Surrogate-model predictions for possibly hypothetical materials (not simulated directly).

Calculations on the (10-12) surface of HfTi2C3 (space group P-3m1) with ML-RPBE yield an adsorption energy of H by RPBE of -0.55 eV.
With an ML model of the study of adsorption in HSE06+D4 (starting from r2SCAN's structures), we obtain for the (100) surface of HfInAl (space group Amm2) an adsorption energy of F by HSE06+D4 of -1.74 eV.
Calculations on a (102)-oriented surface of ErInSe2 (space group P4/nmm, no. 129) with ML-RPBE yield an adsorption energy of H by RPBE of 0.74 eV.
Calculations on a (110)-oriented surface of WMn4Al (space group F-43m, no. 216) with ML-BEEF-vdW, on RPBE's structures yield an adsorption energy of OH by BEEF-vdW of -1.26 eV.
With ML-RPBE, we obtain for a (131)-oriented surface of La5O6 (space group C2/m, no. 12) an adsorption energy of C by RPBE of 3.15 eV.
Calculations on a (110)-oriented surface of KNi8Be4P3 (space group P4/mmm, no. 123) with ML-RPBE yield an adsorption energy of H by RPBE of -0.46 eV.
Calculations on a (112)-oriented surface of K2YFe4HgAs4 (space group P4/mmm, no. 123) with an ML model of the study of adsorption in HSE06+D4 (starting from r2SCAN+rVV10's structures) yield an adsorption energy of H by HSE06+D4 of -0.40 eV.
With ML-BEEF-vdW, on RPBE's structures, we obtain for a (010)-oriented surface of TaAlB (space group Cmcm, no. 63) an adsorption energy of H by BEEF-vdW of -0.55 eV.
Calculations on a (011)-oriented surface of WReP4 (space group Pmma, no. 51) with ML-DFT (r2SCAN) yield an adsorption energy of OH by r2SCAN of -0.65 eV.
With ML-DFT (r2SCAN), we obtain for a (0001)-oriented surface of VS2 (space group P-3m1, no. 164) an adsorption energy of NH3 by r2SCAN of -0.55 eV.
With ML-BEEF-vdW, on RPBE's structures, we obtain for a (01-12)-oriented surface of Ca2Rh3Si (space group R-3m, no. 166) an adsorption energy of H by BEEF-vdW of -0.70 eV.
Calculations on a (120)-oriented surface of Ni2AsAl (space group Pmm2, no. 25) with ML-DFT (r2SCAN) yield an adsorption energy of H by r2SCAN of -0.51 eV.
Calculations on a (1-30)-oriented surface of SnTe8Se7O32 (space group P1, no. 1) with ML-DFT (r2SCAN) yield an adsorption energy of NH3 by r2SCAN of -1.16 eV.
With ML-RPBE, we obtain for a (101)-oriented surface of LuTi3N3 (space group Cmmm, no. 65) an adsorption energy of CO by RPBE of -2.68 eV.
With ML-DFT (r2SCAN), we obtain for a (122)-oriented surface of ScMoB2 (space group Amm2, no. 38) an adsorption energy of H by r2SCAN of -1.29 eV.
With ML-DFT (r2SCAN), we obtain for the (101) surface of GaOsSi (space group Pnma) an adsorption energy of F by r2SCAN of -1.18 eV.
Calculations on the (20-23) surface of CuZn (space group P-6m2) with ML-DFT (r2SCAN) yield an adsorption energy of O by r2SCAN of 0.25 eV.
With an ML model of the study of adsorption in HSE06+D4 (starting from r2SCAN's structures), we obtain for a (110)-oriented surface of VRuSb (space group F-43m, no. 216) an adsorption energy of O by HSE06+D4 of -1.48 eV.
Calculations on a (111)-oriented surface of KSbO3-type Bi3Ru3O11 with ML-RPBE yield an adsorption energy of Cl by RPBE of -0.43 eV.
Calculations on a (112)-oriented surface of Ca3LaGaSb4 (space group Immm, no. 71) with ML-RPBE yield an adsorption energy of CH3 by RPBE of 0.75 eV.
With ML-DFT (r2SCAN), we obtain for the (11-21) surface of ThPtRh (space group P-62m) an adsorption energy of H by r2SCAN of -0.66 eV.
Calculations on a (151)-oriented surface of Ge2Te2S (space group Fdd2, no. 43) with an ML model of the study of adsorption in HSE06+D4 (starting from r2SCAN's structures) yield an adsorption energy of CO by HSE06+D4 of -0.27 eV.
Calculations on a (10-10)-oriented surface of ZnTi4C3 (space group P6_3/mmc, no. 194) with ML-DFT (r2SCAN) yield an adsorption energy of H2O by r2SCAN of -1.09 eV.
Calculations on a (010)-oriented surface of TiW (space group Cmmm, no. 65) with ML-RPBE yield an adsorption energy of H by RPBE of -0.90 eV.
With an ML model of the study of adsorption in HSE06 (starting from r2SCAN's structures), we obtain for a (310)-oriented surface of LiMg4CoF12 (space group P2_12_12, no. 18) an adsorption energy of CO by HSE06 of -0.72 eV.
With an ML model of the study of adsorption in HSE06+D4 (starting from r2SCAN's structures), we obtain for the (31-1) surface of Mn5Pa3O12 (space group C2/m) an adsorption energy of H by HSE06+D4 of -0.18 eV.
Calculations on the (001) surface of TaRe2 (space group I4/mmm) with ML-RPBE yield an adsorption energy of O by RPBE of -1.20 eV.
Calculations on a (010)-oriented surface of Ag2HfBr6 (space group Cm, no. 8) with an ML model of the study of adsorption in HSE06+D4 (starting from r2SCAN+rVV10's structures) yield an adsorption energy of H by HSE06+D4 of 1.30 eV.
Calculations on a (150)-oriented surface of Rh5PdGa6 (space group Immm, no. 71) with ML-RPBE yield an adsorption energy of O by RPBE of 0.74 eV.
Calculations on a (10-17)-oriented surface of HfZrBi2 (space group R-3m, no. 166) with an ML model of the study of adsorption in HSE06 (starting from r2SCAN's structures) yield an adsorption energy of O by HSE06 of -2.29 eV.
Calculations on a (11-22)-oriented surface of SrRh6B4 (space group P6/mmm, no. 191) with ML-RPBE yield an adsorption energy of C by RPBE of 1.85 eV.
With ML-RPBE, we obtain for a (001)-oriented surface of Hf5Co4Ni (space group P4/mmm, no. 123) an adsorption energy of N by RPBE of -2.65 eV.